Machine-learning estimates, not calculations

corundum (Al2O3), Fe substituting for Al adjacent to the K_Al substitutional defect; ML-estimated HSE06 (remark: shallow levels aren't counted); +1/0 transition level relative to the CBM (downward) 7.05 eV